Within ML-r2SCAN with HSE06 band edges, a ScPd₃/ZnO(0001̄) Schottky contact (remark: this method failed a lab check) is found to have an n-type Schottky barrier height of 0.08 eV. a PdPb₂/AlN(0001̄) Schottky contact was studied in ML-r2SCAN with HSE06 band edges (remark: this method failed a lab check), where its n-type Schottky barrier height equals 3.75 eV. a NbCr₂/CdSe(0001) Schottky contact was studied in ML-r2SCAN with HSE06 band edges (remark: this method failed a lab check), where its n-type Schottky barrier height equals -0.43 eV. Within ML-r2SCAN with HSE06 band edges, a Mo₈P₅/GaN(0001̄) Schottky contact (remark: this method failed a lab check) is found to have an n-type Schottky barrier height of 0.64 eV. Within ML-r2SCAN with HSE06 band edges, a VPd₂/InAs(100) Schottky contact (remark: this method failed a lab check) is found to have an n-type Schottky barrier height of -0.31 eV. a PtPb₄/Si(100) Schottky contact, with Ag segregation was studied in ML-r2SCAN with HSE06 band edges (remark: this method failed a lab check), where its n-type Schottky barrier height equals 0.63 eV. Au3In on GaN(000-1) was studied in ML-r2SCAN with HSE06 band edges (remark: this method failed a lab check), where its n-type Schottky barrier height equals 1.98 eV. Within ML-r2SCAN with HSE06 band edges, a PtZn/Si(111) Schottky contact (remark: this method failed a lab check) is found to have an n-type Schottky barrier height of 0.69 eV.